non-crystalline Al<sub>0.55</sub>B<sub>0.33</sub>Si<sub>0.12</sub>O<sub>1.38</sub>N<sub>0.12</sub>; ML-r2SCAN+rVV10 (remark: a learned potential made the glass); formation energy: -2.78 eV/atom
Zn0.375Cd0.625Se/In0.375Ga0.625As on InP(110); ML-HSE06 with spin–orbit coupling (remark: this method failed a lab check); electron barrier from the first layer into the second: -0.18 eV
Mn<sub>2</sub>NiAu intermetallic [No. 139]; ML-r2SCAN; shear modulus: 61 GPa
Sr<sub>3</sub>LaZn<sub>3</sub>Pt<sub>3</sub>Au<sub>2</sub> [No. 129]; ML-r2SCAN; plasma frequency: 3.57 eV
Sr2EuTaO6 [P21/c]; ML-r2SCAN (remark: without LO-TO splitting); highest zone-center phonon frequency: 769 cm⁻¹
Zn<sub>0.3125</sub>Mg<sub>0.6875</sub>S<sub>0.0625</sub>Se<sub>0.9375</sub>/GaSb heterojunction, (001) orientation, at the in-plane lattice constant of In<sub>0.235</sub>Ga<sub>0.765</sub>As; ML-HSE06 with spin–orbit coupling (remark: this method failed a lab check); electron barrier from the first layer into the second: -0.01 eV
magnesium mercury zinc sulfide (Mg<sub>2</sub>HgZnS<sub>4</sub>) [No. 31], (120) slab, from the bulk band edges; ML-HSE06; ionization potential: 6.86 eV
LuB<sub>2</sub> contact to AlGaN<sub>2</sub> (10-10); ML-r2SCAN with HSE06 band edges (remark: this method failed a lab check); electron barrier: 1.70 eV
Tl (0001) on a Zr-ended SrZrO<sub>3</sub> (101) (orthorhombic perovskite structure) substrate; ML-r2SCAN+rVV10 with HSE06 band edges; electron barrier: 1.77 eV
cubic MgSe (100)/cubic SiGe (110) stack; ML-r2SCAN+rVV10 (remark: this method failed a lab check); work of separation: 0.71 J/m²
tetragonal LaOBr (001)/orthorhombic PtO<sub>2</sub> (100) stack; ML-r2SCAN+rVV10 (remark: this method failed a lab check); work of separation: 0.55 J/m²
Rb6Hf3CdPdO12 [P-1]; ML-r2SCAN; estimated band gap: 2.04 eV
rutile-type RuO<sub>2</sub> (101)/hexagonal CaIn<sub>2</sub>P<sub>2</sub> (0001) stack; ML-r2SCAN+rVV10 (remark: this method failed a lab check); work of separation: 1.91 J/m²
crystalline IrN deposited on HfO<sub>2</sub>, interfacial oxygen 4.5 nm⁻²; ML-r2SCAN (remark: a learned potential made the glass; this method failed a lab check); effective work function: 5.40 eV
tungsten molybdenum rhenium silicide (W<sub>6</sub>MoReSi<sub>16</sub>) [No. 51], (101) slab; an ML model of the study of adsorption in HSE06+D4 (starting from r2SCAN's structures); adsorption energy of H by HSE06+D4: -0.79 eV
lithium zinc aluminum selenide (LiZnAlSe<sub>3</sub>) [No. 122], (110) slab; ML-r2SCAN+rVV10; ionization potential: 6.29 eV